Surrogate-model predictions

orthorhombic AlGaN2(010) [wurtzite (10-10)] with a rhombohedral NaNO3(10-14) overlayer by surrogate r2SCAN+rVV10 → work of separation 0.9 J/m2
β-W(100) with a fcc Al(111) overlayer by surrogate r2SCAN+rVV10 → work of separation 4.4 J/m2
Pm-3m HfRu(111) on Im-3m K(100) by surrogate r2SCAN+rVV10 → work of separation 1.2 J/m2
orthorhombic SrZnO2(001) with a rhombohedral Sr3P2O8(01-12) overlayer by surrogate r2SCAN+rVV10 → work of separation 0.8 J/m2
P42/mnm IrO2(101) on Pm-3m Ti3AlN(100) by surrogate r2SCAN+rVV10 → work of separation 4.8 J/m2
cubic FeCo(110) with a tetragonal MoO2(100) overlayer by surrogate r2SCAN+rVV10 → work of separation 2.2 J/m2
rutile RuO2(101) with a hexagonal LaCu2(0001) overlayer by surrogate r2SCAN+rVV10 → work of separation 3.5 J/m2
SnO2(101) covered by Pd(111) by surrogate r2SCAN+rVV10 (remark: this method failed a lab check: a work of adhesion's change between two substrates) → work of separation 1.7 J/m2